Task: estimate the ML-r2SCAN result for IrGaKO<sub>6</sub> (P3, No. 143).
Answer: maximum integrated spin magnetization within an atomic sphere 0.41 μB

Task: estimate the ML-r2SCAN result for FeLa<sub>2</sub>NaO<sub>6</sub> (P2<sub>1</sub>/c, No. 14).
Answer: maximum integrated spin magnetization within an atomic sphere 2.51 μB

Task: estimate the ML-r2SCAN result for CrTaP<sub>2</sub> (Imm2, No. 44).
Answer: maximum integrated spin magnetization within an atomic sphere 2.25 μB

Q: What does ML-r2SCAN+U give for Bi<sub>2</sub>AsMnO<sub>6</sub> (P2<sub>1</sub>/c, No. 14)?
A: The maximum integrated spin magnetization within an atomic sphere is 3.53 μB.

Q: What does ML-r2SCAN give for TiMn3Te6 (R-3)?
A: The maximum integrated spin magnetization within an atomic sphere is 4.21 μB.

Task: estimate the ML-r2SCAN result for Pt<sub>12</sub>IrFe<sub>3</sub> (P4/mmm, No. 123).
Answer: maximum integrated spin magnetization within an atomic sphere 3.61 μB

Q: What does ML-r2SCAN give for Ru2Nb3O10 (P42/mnm)?
A: The maximum integrated spin magnetization within an atomic sphere is 0.42 μB.

Task: estimate the ML-r2SCAN result for Pd<sub>5</sub>Mn<sub>2</sub>Cu (I4/mmm, No. 139).
Answer: maximum integrated spin magnetization within an atomic sphere 4.20 μB

Task: estimate the ML-r2SCAN result for Ru<sub>2</sub>Ni<sub>3</sub>Sc<sub>7</sub>C<sub>9</sub> (P4/mmm, No. 123).
Answer: maximum integrated spin magnetization within an atomic sphere 0.46 μB

Task: estimate the ML-r2SCAN result for CoW<sub>2</sub> (I4/mcm, No. 140).
Answer: maximum integrated spin magnetization within an atomic sphere 0.55 μB

Q: What does ML-r2SCAN give for VMoInFeGa (R3m)?
A: The maximum integrated spin magnetization within an atomic sphere is 2.42 μB.

Q: What does ML-r2SCAN+U give for Mn<sub>4</sub>Sr<sub>3</sub>O<sub>12</sub> (P-3m1, No. 164)?
A: The maximum integrated spin magnetization within an atomic sphere is 2.72 μB.

Task: estimate the ML-r2SCAN+U result for Na4Cr3O10 (I4/mmm).
Answer: maximum integrated spin magnetization within an atomic sphere 0.78 μB

Task: estimate the ML-r2SCAN result for HfMn<sub>2</sub>SiSn (Cmcm, No. 63).
Answer: maximum integrated spin magnetization within an atomic sphere 2.94 μB

Q: What does ML-r2SCAN give for ordered Rb<sub>1.5</sub>K<sub>0.5</sub>BaCu (P3m1, No. 156)?
A: The maximum integrated spin magnetization within an atomic sphere is 0.10 μB.

Q: What does ML-r2SCAN give for Cu<sub>3</sub>Al<sub>4</sub>Hf<sub>5</sub>La (P6<sub>3</sub>mc, No. 186)?
A: The maximum integrated spin magnetization within an atomic sphere is 0.22 μB.